Estimates for ideal, clean interfaces

film of Pm-3m HoMg (100) on P-3m1 TiSe₂ (0001) by estimated r²SCAN+rVV10 → work of separation per unit area 2.38 J/m²
Fm-3m Cu(111) on Fm-3m RbI(110) by estimated r²SCAN+rVV10 (remark: this method failed a lab check: work of separation) → work of separation per unit area 0.45 J/m²
film of P-3m1 Ag₂F (10-10) on Pnma GeS (001) by estimated r²SCAN+rVV10 (remark: this method failed a lab check: work of separation) → work of separation per unit area 0.7 J/m²
film of P6₃/mcm Y₅Si₃ (10-10) on Fm-3m CaSe (100) by estimated r²SCAN+rVV10 (remark: this method failed a lab check: work of separation) → work of separation per unit area 0.97 J/m²
C2/m NbTe2(20-1) on Pm-3m NdHg(111) by estimated r²SCAN+rVV10 → work of separation per unit area 1.46 J/m²
B-ended aluminium diboride-type ScB₂ (11−21) covered by Be (0001) by estimated r²SCAN+rVV10 (remark: this method has passed no lab check, and failed one on pairs that react) → interface separation energy 3.71 J/m²
R-3m PtCoO2(0001) on P63/mmc MgMoN2(0001) by estimated r²SCAN+rVV10 (remark: this method failed a lab check: work of separation) → work of separation per unit area 4.64 J/m²
film of Pmmn Ag₃Sn (001) on I4₁/amd YPO₄ (100) by estimated r²SCAN+rVV10 (remark: this method failed a lab check: work of separation) → work of separation per unit area 0.55 J/m²
film of P6₃/mmc SrCuAs (10-10) on I-42d AgGaSe₂ (101) by estimated r²SCAN+rVV10 → work of separation per unit area 0.68 J/m²
film of I4/mcm V₅Si₃ (100) on Fm-3m HfN (100) by estimated r²SCAN+rVV10 → work of separation per unit area 4.94 J/m²
film of Im-3m Li (110) on Fm-3m Rb₂PtCl₆ (110) by estimated r²SCAN+rVV10 (remark: this method failed a lab check: work of separation) → work of separation per unit area 1.84 J/m²
monazite-type LaPO₄ (010) covered by Pt (001) by estimated r²SCAN+rVV10 (remark: this method failed a lab check: a work of adhesion's change between two substrates) → interface separation energy 0.76 J/m²